Estimated by a model fitted to DFT

When cubic SrSe (100) on a cubic Cu₂O (111) substrate is calculated with estimated r²SCAN+rVV10, the interfacial work of separation is 1.1 J/m2.

When orthorhombic Fe₃Al₂Si₄ (010) on a cubic YH₂ (111) substrate is calculated with estimated r²SCAN+rVV10, the interfacial work of separation is 2.1 J/m2.

We ran estimated r²SCAN+rVV10 on hexagonal Tc (101̄0) on a cubic Ta (110) substrate and found that its interfacial work of separation is 5.5 J/m2.

When F-43m LiZnP(110) on Fm-3m HoN(100) is calculated with estimated r²SCAN+rVV10, the interfacial work of separation is 0.9 J/m2.

When Fe(110) on WB(110) (α-MoB structure) is calculated with estimated r²SCAN+rVV10 (remark: this method has passed no lab check, and failed one on pairs that react), the interfacial work of separation is 4.3 J/m2.

When orthorhombic W₂C (111) on a cubic MgPd (110) substrate is calculated with estimated r²SCAN+rVV10, the interfacial work of separation is 3 J/m2.

We ran estimated r²SCAN+rVV10 on tetragonal ZrAl₃ (001) on a cubic CsCl (100) substrate (remark: this method failed a lab check: work of separation) and found that its interfacial work of separation is 0.5 J/m2.

When Ag (001) on top of B-ended CuAl2-structured Ta₂B (001) is calculated with estimated r²SCAN+rVV10 (remark: this method has passed no lab check, and failed one on pairs that react), the interfacial work of separation is 2.7 J/m2.

When cubic NbN (100) on an orthorhombic V₆Si₅ (110) substrate is calculated with estimated r²SCAN+rVV10, the interfacial work of separation is 2.7 J/m2.

We ran estimated r²SCAN+rVV10 on Zn (0001) on top of Ti-ended orthorhombic perovskite-structured CaTiO₃ (010) (remark: this method failed a lab check: a work of adhesion's change between two substrates) and found that its interfacial work of separation is 0.7 J/m2.

When cubic Rh (110) on an orthorhombic SrRuO₃ (010) substrate is calculated with estimated r²SCAN+rVV10, the interfacial work of separation is 3.2 J/m2.

We ran estimated r²SCAN+rVV10 on CuAu(101) on NiSi2(111) (fluorite structure) (remark: this method has passed no lab check, and failed one on pairs that react) and found that its interfacial work of separation is 2.6 J/m2.

When P21/c ZnAs2(100) on Fm-3m SrO(100) is calculated with estimated r²SCAN+rVV10, the interfacial work of separation is 0.4 J/m2.

We ran estimated r²SCAN+rVV10 on P4mm BaTiO3(100) on Fm-3m LiCl(100) and found that its interfacial work of separation is 0.5 J/m2.

We ran estimated r²SCAN+rVV10 on hexagonal Cd (0001) on a hexagonal YSi₂ (112̄0) substrate and found that its interfacial work of separation is 1 J/m2.

We ran estimated r²SCAN+rVV10 on cubic Ca (111) on a cubic RhSi (111) substrate and found that its interfacial work of separation is 3.2 J/m2.

When cubic InTe (111) on a cubic TiW (100) [bcc (100)] substrate is calculated with estimated r²SCAN+rVV10, the interfacial work of separation is 2.5 J/m2.

When P-421c Pd4S(110) on P63/mmc AuSn(10-10) is calculated with estimated r²SCAN+rVV10, the interfacial work of separation is 2.7 J/m2.

When Fm-3m PbS(100) on Pnma MgB4(001) is calculated with estimated r²SCAN+rVV10, the interfacial work of separation is 1.3 J/m2.

We ran estimated r²SCAN+rVV10 on hexagonal V₂AlC (0001) on a tetragonal CuInTe₂ (110) substrate (remark: this method failed a lab check: work of separation) and found that its interfacial work of separation is 2.5 J/m2.

We ran estimated r²SCAN+rVV10 on cubic CuS₂ (100) on a cubic MgAl₂O₄ (100) substrate (remark: this method failed a lab check: work of separation) and found that its interfacial work of separation is 1 J/m2.

When Au (001) on top of γ-LiAlO2-structured LiAlO₂ (100) is calculated with estimated r²SCAN+rVV10 (remark: this method failed a lab check: a work of adhesion's change between two substrates), the interfacial work of separation is 0.6 J/m2.

We ran estimated r²SCAN+rVV10 on cubic Yb (111) on an orthorhombic FeAl₆ (001) substrate and found that its interfacial work of separation is 2.2 J/m2.

We ran estimated r²SCAN+rVV10 on Pm-3m TaIr3(100) on P21/m Nb2Se3(10-1) and found that its interfacial work of separation is 2.1 J/m2.

When tetragonal AlGaAs₂ (112) [zincblende (110)] on an orthorhombic La₂TiO₅ (100) substrate is calculated with estimated r²SCAN+rVV10, the interfacial work of separation is 1.9 J/m2.

We ran estimated r²SCAN+rVV10 on R-3m GaGeTe(0001) on P4/mbm RbAlF4(001) and found that its interfacial work of separation is 0.1 J/m2.

We ran estimated r²SCAN+rVV10 on trigonal La₂O₂S (0001) on a SiO₂ (110) [I4̄2d] substrate and found that its interfacial work of separation is 2.6 J/m2.

When Fm-3m NaBr(100) on P63mc CdBr2(0001) [4H polytype] is calculated with estimated r²SCAN+rVV10, the interfacial work of separation is 0.2 J/m2.

We ran estimated r²SCAN+rVV10 on Pm-3m TiIr3(110) on Pm-3m Sc3InN(110) and found that its interfacial work of separation is 4.1 J/m2.

When tetragonal CdSnAs₂ (100) on a tetragonal AgLaOS (001) substrate is calculated with estimated r²SCAN+rVV10, the interfacial work of separation is 0.8 J/m2.

We ran estimated r²SCAN+rVV10 on orthorhombic Ru₂Si (010) on a cubic TiN (100) substrate and found that its interfacial work of separation is 2.9 J/m2.

We ran estimated r²SCAN+rVV10 on hexagonal Ta₃AlC₂ (0001) on a cubic RuAl (110) substrate and found that its interfacial work of separation is 5.6 J/m2.